Approximate values from a learned model for real and hypothetical materials:

an ML model of a dielectric-dependent hybrid with spin–orbit coupling gives the BiScO3/SrHfO3 interface on PrScO3(001) (remark: this method failed a lab check) a valence band step from the second layer to the first layer of 1.3 eV.
ML-r2SCAN meta-GGA gives Fe3GeAs (space group R-3m) a formation energy of 0.0 eV per atom.
ML-r2SCAN meta-GGA predicts that Te/B site exchange in B2TeS2 (space group P2/m) (charge: 0) has a defect formation energy E_form of a closely spaced antisite pair of 4.6 eV.
an ML model of the study of a defect (r2SCAN, against HSE06's band edges, with one trapped carrier's self-interaction removed) gives an Al atom occupying a Si lattice site (Al_Si) in RaSi2P2 (space group P42mc) (remark: further charges may be stable) an E_form (mid-gap Fermi level, growth conditions favoring the defect) of 0.5 eV.
ML-r2SCAN with HSE06 band edges gives a C atom occupying a P lattice site (C_P) in SnZn2SiP4 (space group I-4) (in the growth environment that most promotes this defect) (remark: further charges may be stable) a formation energy with the Fermi level at midgap of 2.0 eV.
ML-r2SCAN+rVV10 gives Ag15Ga2Cs3Te11 (space group P21/c) (remark: without LO-TO splitting) a highest Γ-point phonon frequency of 209 cm-1.
ML-r2SCAN+rVV10 gives Se8H10Br2MnF4O2 (space group C2/c) a shear modulus of elasticity of 8 GPa.
ML-r2SCAN meta-GGA gives LaB2O4Cl (space group P-1) an electronic contribution to the dielectric constant of 3.3.
ML-r2SCAN+rVV10 gives amorphous Zn40In30Sn30 oxide (remark: a learned potential made the glass) a ΔE_f of -1.7 eV per atom.
ML-r2SCAN meta-GGA gives melt-quenched amorphous Ti0.54Sc0.27Ge0.19Ox (remark: a learned potential made the glass) a formation energy E_f of -2.9 eV per atom.
ML-r2SCAN+rVV10 gives the O-terminated PtCoO2(0001) (delafossite structure)–In(101) interface (remark: this method failed a lab check) an ideal work of separation (W_sep) of 2.6 J m⁻².
ML-r2SCAN with HSE06's shift gives amorphous Si64Te25Cr11 oxide (remark: a learned potential made the glass; this method failed a lab check) an estimated Tauc bandgap E_g of 4.0 eV.
ML-r2SCAN+rVV10 gives monolayer WSSe (Se side down)/Zn(0001) a work of adhesion W_adh for rigid separation of 0.4 J m⁻².
ML-r2SCAN+U predicts that Bi4CoYb2Ba2O18 (space group P1) (at 300 kelvin) has a phonon thermal conductivity of the isotopically pure crystal of 2.7 W/mK.
ML-r2SCAN+U and HSE06 gives TaBiLu2O7 (space group Imma) a static relative permittivity of 62.
ML-r2SCAN meta-GGA predicts that melt-quenched amorphous zirconium oxynitride (ZrO0.762N0.825) (remark: a learned potential made the glass) has a low-frequency dielectric constant of 30.
ML-r2SCAN+rVV10 gives rhombohedral PtTe(0001)/cubic BAs(110) (remark: this method failed a lab check) a separation work of 0.4 J m⁻².
ML-r2SCAN meta-GGA predicts that GaMgLaSi2 (space group I-4m2) has a shear modulus of elasticity of 33 GPa.
ML-r2SCAN with HSE06 band edges predicts that a Fe atom occupying a Hf lattice site (Fe_Hf) in Sn4Zr3HfO12 (space group Pc) (in the growth environment that most promotes this defect) (remark: further charges may be stable) has a formation energy with the Fermi level at midgap of 0.5 eV.
ML-r2SCAN+rVV10 predicts that hexagonal ZnS(10-10) [4H polytype]/α-SrTa2O6(101) (remark: this method failed a lab check) has a separation work of 0.8 J m⁻².
ML-r2SCAN meta-GGA predicts that Zr4C (space group P-421m) has a formation energy of -0.4 eV per atom.
ML-r2SCAN meta-GGA predicts that Th4Si12PdPt3 (space group Pmma) has a formation energy of -0.8 eV per atom.
ML-r2SCAN+rVV10 predicts that Sn2Rb2Te3 (space group I213) has an estimated E_g of 1.1 eV.
ML-r2SCAN+rVV10 gives La3CsS4 (space group P63/mmc) an incompressibility of 57 GPa.